# Machine-learning estimates

NaGaCr2O4 (P3m1) by ML-r²SCAN+U → elastic constant (C13) 57 GPa
Y5Sc15Co12Ni4 (Pm) by ML-DFT-r2SCAN → elastic constant (C13) 60 GPa
Rb3Na6In10Br21 (I41cd) by ML-r²SCAN+rVV10 → elastic constant (C13) 13 GPa
BaGa2C2 (P-3m1) by ML-DFT-r2SCAN → elastic constant (C13) 45 GPa
Rh2AsInB (Fmm2) by ML-DFT-r2SCAN → elastic constant (C13) 107 GPa
Sr3Ge2Al3 (P21/c) by ML-DFT-r2SCAN → elastic constant (C13) 23 GPa
Mo2RhPd2 (I4/mmm) by ML-DFT-r2SCAN → elastic constant (C13) 177 GPa
ZrIrP (P-62m) by ML-DFT-r2SCAN → elastic constant (C13) 174 GPa
TaMoB2 (I-4m2) by ML-DFT-r2SCAN → elastic constant (C13) 187 GPa
Rb8Ag15BiSe13 (P-62c) by ML-r²SCAN+rVV10 → elastic constant (C13) 23 GPa
Ba2La2Al2CoGe8 (C2/m) by ML-DFT-r2SCAN → elastic constant (C13) 35 GPa
CaMnGa4 (Pmma) by ML-DFT-r2SCAN → elastic constant (C13) 32 GPa
K3Ti4Co3Cu2S12 (P21/m) by ML-DFT-r2SCAN → elastic constant (C13) 26 GPa
MgIr5Zn6 (Immm) by ML-DFT-r2SCAN → elastic constant (C13) 144 GPa
HfRhAs (Pnma) by ML-DFT-r2SCAN → elastic constant (C13) 129 GPa
Dy5Pd2Mg4 (Pbam) by ML-DFT-r2SCAN → elastic constant (C13) 43 GPa
NaCdInBi2 (I4/mmm) by ML-r²SCAN+rVV10 → elastic constant (C13) 20 GPa
Ca2Ir3Te2 (C2/m) by ML-DFT-r2SCAN → elastic constant (C13) 56 GPa
Zr5GaSiPd6Au (C2/m) by ML-DFT-r2SCAN → elastic constant (C13) 120 GPa
Zr6O5Fe (P-1) by ML-DFT-r2SCAN → elastic constant (C13) 124 GPa
Y2MnB6 (Pbam) by ML-DFT-r2SCAN → elastic constant (C13) 69 GPa
Y3Cu4P4O2 (I4/mmm) by ML-DFT-r2SCAN → elastic constant (C13) 72 GPa
ScCoHfB2 (I-4m2) by ML-DFT-r2SCAN → elastic constant (C13) 103 GPa
Co2NbGa (P4/mmm) by ML-DFT-r2SCAN → elastic constant (C13) 151 GPa